Machine-learning estimates, not calculations

When migration of the Pd interstitial in tetragonal zirconia (P42/nmc) (+1 charge state) is calculated with ML-r2SCAN meta-GGA, the migration barrier is 1.64 eV. When the Re–Sn complex (ReSi–SnSi) in zirconium silicate (I41/amd) is calculated with ML-estimated HSE06 hybrid DFT, the pairing energy for EF at the VBM (> 0 is attractive) is -0.03 eV. We ran estimated HSE06 hybrid DFT on interstitial H next to interstitial Na in diamond cubic Si (Fd-3m) and found that its pairing energy for neutral defects (> 0 is attractive) is 1.5 eV. We ran ML-predicted HSE06 hybrid DFT on the Cd–Te complex (Cd_Zn–Te_i) in zinc-blende ZnTe and found that its pairing energy for Cd_Zn[0] + Te_i[+1] -> (Cd_Zn–Te_i)[+1] (> 0 is attractive) is 0.16 eV. We ran surrogate HSE06 hybrid DFT on the Ag–P complex (AgIn–PIn) in zinc-blende indium phosphide and found that its pairing energy for neutral defects (> 0 is attractive) is 2.56 eV. When the As–K complex (As_Si–K_i) in α-quartz silica (P3221) is calculated with ML-predicted HSE06 hybrid DFT (remark: shallow levels aren't counted), the charge-state transition level (0/-2) referenced to the VBM is 7.1 eV. We ran estimated HSE06 hybrid DFT on the Hf–S complex (HfIn–SO) in bixbyite indium oxide and found that its pairing energy for neutral defects (> 0 is attractive) is -0.27 eV. We ran ML-estimated HSE06 hybrid DFT on the C–In complex (CAs–InGa) in ZB gallium arsenide and found that its pairing energy for EF at the CBM (> 0 is attractive) is 0.07 eV.